Estimated by a model fitted to DFT

compound	functional	remark	work of separation [J/m²]
Cmm2 V$_{2}$MoO$_{8}$(010)/I4$_{1}$/a SrWO$_{4}$(001)	ML-predicted r2SCAN+rVV10	-	0.77
P2$_{1}$/c MoO$_{2}$(010)/Pm-3m Ni$_{3}$Ge(110)	ML-predicted r2SCAN+rVV10	-	2.17
Pnma NiSi(011)/R-3m CaCN$_{2}$(11-20)	ML-predicted r2SCAN+rVV10	this method failed a lab check: work of separation	1.1
P-6m2 WN(10-12) on P63/mmc Pm(0001)	ML-predicted r2SCAN+rVV10	-	3.52
P4/mmm TiAl(110) on P63/mmc MnSb(10-10)	ML-predicted r2SCAN+rVV10	-	2.16
P6/mmm YB2(10-11) on Pnma Sb2S3(100)	ML-predicted r2SCAN+rVV10	this method failed a lab check: work of separation	2.12
P63/mmc Ti(0001) on Pm-3m HoTl(100)	ML-predicted r2SCAN+rVV10	-	3.16
P4/nmm Ta2Se(001) on Fd-3m ScNi2(111)	ML-predicted r2SCAN+rVV10	-	1.37
Im-3m Ta(110)/P6$_{3}$/mcm Hf$_{5}$Ge$_{3}$(10-11)	ML-predicted r2SCAN+rVV10	-	3.81
P21/m HfSe3(001) on P4/nmm LaCuOS(001)	ML-predicted r2SCAN+rVV10	-	0.68
I4/mmm TiAl$_{3}$(112)/Pnma Sr$_{2}$Sn(100)	ML-predicted r2SCAN+rVV10	this method failed a lab check: work of separation	1.08
R-3m PtCoO$_{2}$(0001)/P3$_{1}$12 V$_{6}$C$_{5}$(0001)	ML-predicted r2SCAN+rVV10	-	6.8
P6/mmm AlB$_{2}$(10-11)/Fm-3m Pt(100)	ML-predicted r2SCAN+rVV10	-	4.57
Cu(111) on LiTaO3(11−20) (lithium niobate structure)	ML-predicted r2SCAN+rVV10	this method failed a lab check: a work of adhesion's change between two substrates	0.88
Pm-3m LuPd(111) on R-3m RbPrSe2(10-11)	ML-predicted r2SCAN+rVV10	this method failed a lab check: work of separation	0.96
Ni(001) on MgWO4(−111) (wolframite structure)	ML-predicted r2SCAN+rVV10	this method failed a lab check: a work of adhesion's change between two substrates	1.34
P2$_{1}$3 RhSi(100)/R-3m TlBiTe$_{2}$(10-14)	ML-predicted r2SCAN+rVV10	this method failed a lab check: work of separation	1.26
Im-3m Li(110)/F-43m InAs(110)	ML-predicted r2SCAN+rVV10	this method failed a lab check: work of separation	1.57
P-62m CaAgP(0001)/P6$_{3}$mc CdS(10-10)	ML-predicted r2SCAN+rVV10	-	1.02
Ir(001) coating on Si-terminated RuSi(111)	ML-predicted r2SCAN+rVV10	this method has passed no lab check, and failed one on pairs that react	4.87
Ccce AuSn$_{4}$(010)/Pm-3m MgPd(110)	ML-predicted r2SCAN+rVV10	-	1.59
Fm-3m NdTe(100)/P2$_{1}$/c Ba$_{2}$Bi$_{2}$O$_{5}$(100)	ML-predicted r2SCAN+rVV10	this method failed a lab check: work of separation	0.87
I-42d CuAlS$_{2}$(101)/F-43m GaP(110)	ML-predicted r2SCAN+rVV10	-	0.66
Sr(001) on Si-ended Ti3SiC2(0001) (312 MAX structure)	ML-predicted r2SCAN+rVV10	this method has passed no lab check, and failed one on pairs that react	2.18
R-3 Y$_{6}$WO$_{12}$(11-20)/F-43m ZnS(110)	ML-predicted r2SCAN+rVV10	-	0.6
P2$_{1}$/m V$_{2}$O$_{5}$(001)/Fm-3m LiCl(100)	ML-predicted r2SCAN+rVV10	-	0.22
Pnma Ca$_{2}$Ge(100)/Fm-3m Li$_{3}$Sb(100)	ML-predicted r2SCAN+rVV10	-	1.48
Cmce CoGe$_{2}$(110)/C2/c CaAl$_{4}$O$_{7}$(100)	ML-predicted r2SCAN+rVV10	this method failed a lab check: work of separation	0.81
P6$_{3}$/mmc Ti(0001)/Fm-3m HfB$_{12}$(100)	ML-predicted r2SCAN+rVV10	-	6.05
Pnnm NiSb$_{2}$(101)/P-6m2 TaN(10-10)	ML-predicted r2SCAN+rVV10	-	0.89
Fd-3m Pd$_{13}$Te$_{3}$(111)/Pm-3m TiRe(111)	ML-predicted r2SCAN+rVV10	-	5.29
P6$_{3}$/mcm Ta$_{5}$N$_{6}$(0001)/Pm-3m HfRu(111)	ML-predicted r2SCAN+rVV10	-	3.57